Estimated by a model fitted to DFT

We ran ML-r²SCAN+rVV10 on a Cr$_{3}$Si(110)/TbZn(111) stack and found that its W$_{sep}$ is 3.88 J m⁻².